Compound & Symmetry & System & Method & Remark & Result \\
\hline
CuMgGe3C5 & P2221 & - & ML-DFT (r2SCAN) & - & estimated band gap 0.0 eV \\
Ag & P63/mmc & dilute Se solute & ML-DFT (r2SCAN) & - & enthalpy of solution from the pure element 0.1 eV \\
Sc13Re2 & I4/m & - & ML-DFT (r2SCAN) & - & bulk elastic modulus 67 GPa \\
crystalline Ti3AlC4 on hafnium oxide & - & - & ML-DFT (r2SCAN) & a learned potential made the glass & work of separation W_sep without relaxation 3.6 J/m2 \\
solid solution of hafnium in titanium at a temperature of 800 K & - & - & ML-DFT (r2SCAN) & - & segregation free energy at grain boundaries (ΔF_seg) -0.1 eV \\
Sr4Zn3Ga5 & P-6m2, No. 187 & - & ML-DFT (r2SCAN) & - & estimated band gap 0.0 eV \\
Si1−xGex (x = 0.46875)/aluminum arsenide on a (001) Si0.5Ge0.5 substrate & - & - & ML-HSE06 + SOC & this method failed a lab check & valence-band edge of Si0.53125Ge0.46875 above that of AlAs 0.6 eV \\
Sr8Sb4H2O & I4/mmm, No. 139 & - & ML-r2SCAN+rVV10 & - & electron effective mass m* 0.5 m₀ \\
TaNb2Sn & Cmcm, No. 63 & (1 0 0) face & ML-r2SCAN+rVV10 & - & work function 4.3 eV \\
Zn2SnO4 & Imma, No. 74 & Dy_Zn center & ML-r2SCAN with HSE06 band edges & further charges may be stable; 4f levels left out & (1+/0) defect level above the top of the valence band 2.8 eV \\
Ca2Ag2Ga3 & R-3m & - & ML-DFT (r2SCAN) & - & formation energy -0.4 eV atom⁻¹ \\
Na2Ni3O7 & P-1, No. 2 & Na_i center & ML-DD-RSH-CAM & further charges may be stable & (1+/0) defect level above the top of the valence band 2.5 eV \\
orthorhombic YAlO3 & - & v_Y migration, ion charge: 3, path: the easiest & ML-r2SCAN on a learned potential's paths & - & migration energy barrier 4.2 eV \\
solid solution of beryllium in gold at a temperature of 750 K & - & - & ML-DFT (r2SCAN) & - & segregation free energy at grain boundaries (ΔF_seg) -0.5 eV \\
SrSeO3 & P2_1/c, No. 14 & - & ML-hybrid DFT (HSE06) & - & estimated band gap 5.8 eV \\
Rb6Cl4O & R-3c, No. 167 & - & ML-DFT (r2SCAN) & - & formation energy -1.9 eV atom⁻¹ \\